Neural-network predictions for known or invented materials (not first-principles results):

AuAs2Eu4 [C2/m] by ML-r2SCAN meta-GGA → mean sound speed 1.84 km/s
HfCoSb5 [P4/mmm] by ML-r2SCAN meta-GGA → least unscreened plasma energy over polarisations 3.40 eV
Zn2Sn2AsN3 [C2] by ML-r2SCAN meta-GGA → hole polaron binding 21.2 meV
NiPt3O8 [R-3m] by ML-r²SCAN+rVV10 → gap slope with pressure -16 meV/GPa